Surrogate-model predictions

Calculations on Pm-3m RuAl(110) on P4/nmm BaHfN2(001) with surrogate r²SCAN+rVV10 (remark: this method failed a lab check: work of separation) yield an interfacial work of separation of 1.14 J/m^2.

Calculations on a cubic LaMg2 (111)/cubic YB12 (111) stack with surrogate r²SCAN+rVV10 yield an interfacial work of separation of 4.52 J/m^2.

Calculations on a cubic Ti2C (100)/half-Heusler YNiSb (100) stack with surrogate r²SCAN+rVV10 (remark: this method failed a lab check: work of separation) yield an interfacial work of separation of 2.4 J/m^2.

Calculations on a hexagonal MgB2 (10-10)/orthorhombic W2C (010) stack with surrogate r²SCAN+rVV10 yield an interfacial work of separation of 4.84 J/m^2.

Calculations on a rock-salt ThSe (100)/hexagonal AlB2 (10-12) stack with surrogate r²SCAN+rVV10 yield an interfacial work of separation of 2.46 J/m^2.

With surrogate r²SCAN+rVV10, we obtain for Fm-3m Ir(110) on P42/mnm MgF2(100) (remark: this method failed a lab check: work of separation) an interfacial work of separation of 0.56 J/m^2.

Calculations on a trigonal NiTe2 (0001)/cubic Si (111) stack with surrogate r²SCAN+rVV10 (remark: this method failed a lab check: work of separation) yield an interfacial work of separation of 1.7 J/m^2.

Calculations on Pnma Nb2C(100) on Im-3m W(110) with surrogate r²SCAN+rVV10 yield an interfacial work of separation of 4.02 J/m^2.

Calculations on a monoclinic Nb2Se (001)/hexagonal CdSe (10-10) stack with surrogate r²SCAN+rVV10 (remark: this method failed a lab check: work of separation) yield an interfacial work of separation of 0.81 J/m^2.

With surrogate r²SCAN+rVV10, we obtain for a rhombohedral HgIn (01-12)/rhombohedral BaSiF6 (11-20) stack (remark: this method failed a lab check: work of separation) an interfacial work of separation of 0.26 J/m^2.

With surrogate r²SCAN+rVV10, we obtain for I4/mmm HfH2(112) on Pca21 ZrO2(100) (remark: this method failed a lab check: work of separation) an interfacial work of separation of 1.54 J/m^2.

Calculations on an orthorhombic Hf3AlN (001)/cubic Pd3Sn (100) stack with surrogate r²SCAN+rVV10 yield an interfacial work of separation of 4.57 J/m^2.

With surrogate r²SCAN+rVV10, we obtain for a hcp Tl (0001)/rhombohedral RbNdO2 (0001) stack (remark: this method failed a lab check: work of separation) an interfacial work of separation of 0.44 J/m^2.

Calculations on a cubic CoAl (110)/trigonal MgBr2 (0001) stack with surrogate r²SCAN+rVV10 (remark: this method failed a lab check: work of separation) yield an interfacial work of separation of 0.16 J/m^2.

Calculations on a cubic ScF3 (110)/orthorhombic ScAlN2 (110) [wurtzite (10-10)] stack with surrogate r²SCAN+rVV10 yield an interfacial work of separation of 1.49 J/m^2.

Calculations on Pm-3m TmTl(111) on P-6m2 WN(0001) with surrogate r²SCAN+rVV10 yield an interfacial work of separation of 3.95 J/m^2.